Within ML-DFT (r2SCAN), the interchange of one Li atom and one N atom in RbLiN2O6 (space group Pc, No. 7) (charge: 0) is found to have an E_f (close antisite pair) of 2.88 eV.

Within ML-r²SCAN+rVV10, P42/mnm RuO2(110) on Ibam Ba2ZnSb2(010) (remark: this method failed a lab check) is found to have an ideal work of separation of 1.58 J m-2.

amorphous Ge27As21Te52 was studied in ML-r²SCAN with HSE06's shift (remark: a learned potential made the glass; this method failed a lab check), where its estimated Tauc bandgap E_g equals 0.60 eV.

TiCaO3 (space group R-3, No. 148) was studied in ML-hybrid DFT (HSE06) (remark: without LO-TO splitting), where its maximum zone-center phonon frequency (no LO-TO splitting) equals 703 1/cm.

NaFr3P2O7 (space group C2221, No. 20) was studied in ML-hybrid DFT (HSE06), where its estimated band gap equals 5.75 eV.

Within ML-r²SCAN with hybrid band edges, amorphous Ta1O1.52N0.65 on Ge (remark: a learned potential made the glass; this method failed a lab check) is found to have a conduction band discontinuity (barrier for electrons) of 1.10 eV.

glassy Ge38In6S56 was studied in ML-r²SCAN+rVV10 (remark: a learned potential made the glass), where its per-atom formation energy equals -0.26 eV atom⁻¹.

amorphous Y65Sr24Ba11 oxide was studied in ML-r²SCAN+rVV10 (remark: a learned potential made the glass), where its per-atom formation energy equals -3.52 eV atom⁻¹.